ML estimates for possibly hypothetical materials (not simulated directly)

[ML-r2SCAN with hybrid band edges] amorphous Al2Ba2O5/GaP heterojunction (remark: a learned potential made the glass; this method failed a lab check): conduction band offset (CBO, Al2Ba2O5 relative to GaP) = 1.39 eV
[ML-r2SCAN with hybrid band edges] amorphous Nb0.8P0.2O1.7/InGaSb2 heterojunction (remark: a learned potential made the glass; this method failed a lab check): conduction band offset (CBO, Nb0.8P0.2O1.7 relative to InGaSb2) = 1.54 eV
[ML-r2SCAN with hybrid band edges] amorphous Ta0.9Al0.1O1.75N0.44 on monolayer MoS2 (remark: a learned potential made the glass; this method failed a lab check): conduction band offset (CBO, Ta0.9Al0.1O1.75N0.44 relative to MoS2) = 0.86 eV
[ML-r2SCAN with hybrid band edges] amorphous Al0.7Si0.3O1.65 on In2AsP (remark: a learned potential made the glass; this method failed a lab check): conduction band offset (CBO, Al0.7Si0.3O1.65 relative to In2AsP) = 3.81 eV
[ML-r2SCAN with hybrid band edges] amorphous Al0.9Pr0.1O1.5 on Ge7Sn (remark: a learned potential made the glass; this method failed a lab check; 4f levels left out): conduction band offset (CBO, Al0.9Pr0.1O1.5 relative to Ge7Sn) = 3.22 eV
[ML-r2SCAN with hybrid band edges] amorphous Nd0.6Ti0.4O1.7/InGaAs2 heterojunction (remark: a learned potential made the glass; this method failed a lab check; 4f levels left out): conduction band offset (CBO, Nd0.6Ti0.4O1.7 relative to InGaAs2) = 2.47 eV
[ML-r2SCAN with hybrid band edges] amorphous La0.5Sc0.5O0.91N0.39/GaN heterojunction (remark: a learned potential made the glass; this method failed a lab check): conduction band offset (CBO, La0.5Sc0.5O0.91N0.39 relative to GaN) = 0.99 eV
[ML-r2SCAN with hybrid band edges] amorphous Al0.8Ga0.2O1.29N0.14/GaN heterojunction (remark: a learned potential made the glass; this method failed a lab check): conduction band offset (CBO, Al0.8Ga0.2O1.29N0.14 relative to GaN) = 1.82 eV